{"compound": "tetragonal NaBeP", "space_group": "P4/nmm", "system": "point defect Na_i", "method": "ML-r2SCAN with HSE06 band edges", "remark": "further charges may be stable", "transition level above valence band (+1/0) [eV]": 2.11}
{"compound": "tetragonal PbSc2Se4", "space_group": "I-42d", "method": "ML-r2SCAN+rVV10", "static dielectric constant": 50.4}
{"compound": "Ga0.5625In0.4375As/Al0.8125In0.1875As heterojunction (substrate: GaAs(001))", "method": "ML-HSE06 + SOC", "remark": "this method failed a lab check", "hole barrier from the first layer into the second [eV]": 0.53}
{"compound": "Ag(001) on SiC(11−20) (4H structure)", "method": "ML-r2SCAN+rVV10 with HSE06 band edges", "electron barrier [eV]": 1.52}